SrInAlS4 (strontium indium aluminum sulfide) [P4/nbm, No. 125], Mg_In center, Δμ at the growth limit of lowest defect ΔH_f; ML-r²SCAN with HSE06 band edges (remark: further charges may be stable); defect formation energy with E_F halfway between the VBM and CBM 0.33 eV
cubic ZnSe (110)/tetragonal BaS3 (100) heterostructure, fit 2; ML-r²SCAN+rVV10 with HSE06 band edges; VBO (film − the substrate) 0.25 eV